Rough figures, taken from calculations and perturbed at random

Calculations on Si on N's site next to interstitial H in beta-Si3N4 in P63/m with approximate HSE06 yield a binding energy, neutral complex from neutral partners of 3.77 eV. With approximate HSE06, we obtain for a nearest-neighbor pair of a fluorine interstitial and interstitial fluorine in α-quartz SiO2 (remark: the host may rearrange around F_i–F_i(0); F_i can rearrange into a lower defect) a neutral-state association energy of 2.35 eV. With approximate HSE06, we obtain for a single Be atom replacing C and the Al_C substitutional defect on neighbouring sites in diamond (C) an energy released by the reaction Al_C(-1) + Be_C(0) → Al_C–Be_C(-1) of 4.65 eV. With approximate HSE06, we obtain for a B atom occupying a Ga site paired with Mn at a Ga site in wurtzite GaN a 0/-1 level, VBM-referenced of 1.74 eV. With approximate HSE06, we obtain for Cl on C's site next to Sc on Si's site in 4H-SiC a transition level above valence band (0/-1) of 2.74 eV. With approximate HSE06, we obtain for Sc on the Hf sublattice next to the Ti_Hf substitutional defect in HfO2 in Pca21 a -1/-2 thermodynamic level (from VBM) of 4.7 eV. With approximate HSE06, we obtain for one Mg atom in place of a host Zn atom and the In vacancy on neighbouring sites in crystalline InGaZnO4, with Ga and Zn ordered in rows (remark: the host may rearrange around Mg_Zn–v_In(0); Mg_Zn–v_In can rearrange into a lower defect; the host may rearrange around v_In(0)) a binding energy (positive if they attract) (between neutral defects) of -0.47 eV. Calculations on Ti_Ni + V_Ni complex in fcc Ni with approximate r2SCAN yield a hopping barrier for long-range diffusion (in all three dimensions) of 0.93 eV. With approximate HSE06, we obtain for interstitial N [-1] in SrTiO3 in I4/mcm (tetragonal) an energy barrier for diffusion (excluding formation) (in all three dimensions) of 1.48 eV. With approximate HSE06, we obtain for the Al_Ge-V_O complex in quartz-type GeO2 a binding energy of the -1 complex of -0.44 eV. Calculations on In_i^+1 in zinc-blende CdTe with approximate r2SCAN yield a migration barrier (in all three dimensions) of 1.02 eV. Calculations on silicon replacing a hafnium atom in hafnon, HfSiO4 with approximate HSE06 yield a thermodynamic 0/-1 level above the valence band of 4.92 eV. Calculations on the V_O defect and the La_Hf substitutional defect side by side in Hf0.5Zr0.5O2 in hafnia's polar orthorhombic form, with Hf and Zr in alternate (001) planes with approximate HSE06 yield a binding energy for La_Hf(0) + v_O(+2) → La_Hf–v_O(+2) of 1.23 eV. With approximate HSE06, we obtain for the Te-on-As substitution paired with a single Be atom replacing Al at nearest-neighbour distance in zinc-blende AlAs a binding energy for E_F pinned at mid-gap of 0.32 eV. With approximate r2SCAN, we obtain for interstitial Sn [+4] in zircon, ZrSiO4 (remark: In r2SCAN a form with the displaced host atom further from the guest, or the host further rearranged, lies up to 0.6 eV below the lowest compact form) a migration barrier (along [0 0 1]) of 0.88 eV. Calculations on a Sn_In substitution paired with an O atom at an interstitial site in bixbyite In2O3 in Ia-3 with approximate HSE06 yield a transition level for +2/+1 relative to the VBM of 0.63 eV. Calculations on F on O's site next to Zr on Sc's site in cubic Sc2O3 in Ia-3 with approximate HSE06 yield a binding energy of the pair in charge state +1 of 0.24 eV. With approximate HSE06, we obtain for F on O's site next to F on O's site in rutile SnO2 in P42/mnm a neutral binding energy of -0.25 eV. Calculations on a complex of substitutional Mg on the Ga site and O substituting for As at nearest-neighbour separation in zinc-blende GaAs with approximate HSE06 yield a location of ε(-1/-2) above the valence band edge of 1.44 eV. Calculations on a N_S substitution paired with a missing S atom in bulk 2H-WS2 with approximate HSE06 (remark: N_S–v_S(-2) has its parts in two layers) yield a position of the -1/-2 level above the VBM of 1.35 eV. Calculations on Al on Ti's site next to Mg on Ti's site in anatase TiO2 with approximate HSE06 (remark: the host may rearrange around Al_Ti–Mg_Ti(+1); a lower state of Al_Ti–Mg_Ti(+1) may be missing; the host may rearrange around Al_Ti–Mg_Ti(0)) yield an energy of the +1/0 transition above the valence band top of 1.03 eV. With approximate HSE06, we obtain for the Si_Y-V_O complex in bixbyite Y2O3 (remark: some electrons of Si_Y(-2) may be the host's own) a fixed-charge binding energy (q = -3) of 1.42 eV. Calculations on a vacancy on the O sublattice adjacent to an extra H atom between lattice sites in cuprite Cu2O with approximate HSE06 (remark: the host may rearrange around H_i(-1)) yield an energy gain upon v_O(0) + H_i(-1) → v_O–H_i(-1) of 0.84 eV. Calculations on the Sr_Zr substitutional defect paired with the F_O substitutional defect at nearest-neighbour distance in monoclinic ZrO2 in P21/c with approximate HSE06 (remark: the host may rearrange around F_O–Sr_Zr(+1)) yield a ε(+1/-1) above the valence band maximum of 1.14 eV.